ML estimates for real and hypothetical materials

According to ML-r2SCAN with HSE06 band edges, the point defect Hfᵢ in Zn₂Hf₆SO₁₃ (P4₃22, No. 95) (in the growth limit that most favours this defect) (remark: further charges may be stable) has a defect formation energy with EF halfway between the VBM and CBM of 2.15 eV.